Calculated results with some random noise added

monoclinic Ga2O3, N substituting for O paired with substitutional Zn on the Ga sublattice by approximate HSE06 -> binding energy (positive if they attract) (N_O(+1) + Zn_Ga(-1) → N_O–Zn_Ga(0)) 0.71 eV
α-Al2O3, complex of substitutional C on the O sublattice and Y at an Al site by approximate HSE06 (remark: the host may rearrange around C_O–Y_Al(+2)) -> complex binding energy, C_O(+2) + Y_Al(0) → C_O–Y_Al(+2) 0.72 eV
monoclinic HfO2, substitutional Ca on the Hf sublattice paired with Sc at a Hf site by approximate HSE06 (remark: the host may rearrange around Ca_Hf–Sc_Hf(-1)) -> -1/-3 level, VBM-referenced 2.04 eV
HfZrO4 (Pc), Si on Hf's site next to W on Hf's site, an ordered alloy by approximate HSE06 -> E(0/-1) − E_VBM 4.15 eV
4H-SiC, Cl_C substitution next to an extra, interstitial O atom by approximate HSE06 -> +3/+1 charge-state transition energy above the VBM 0.64 eV
diamond (C), interstitial C in the first coordination shell of Ge on the C sublattice by approximate HSE06 -> transition level above valence band (0/-1) 2.69 eV
crystalline InGaZnO4, with Ga and Zn ordered in rows, Si at a site normally held by Ga adjacent to the Ga vacancy by approximate HSE06 (remark: Si_Ga–v_Ga can rearrange into a lower defect; v_Ga can rearrange into a lower defect) -> binding energy (positive if they attract) (Fermi level at the conduction band's bottom) 1.17 eV
baddeleyite (ZrO2), fluorine on the oxygen site paired with the zirconium vacancy by approximate HSE06 (remark: the host may rearrange around F_O–v_Zr(0); F_O–v_Zr can rearrange into a lower defect; the host may rearrange around v_Zr(0); v_Zr can rearrange into a lower defect) -> binding energy, neutral complex from neutral partners 4.68 eV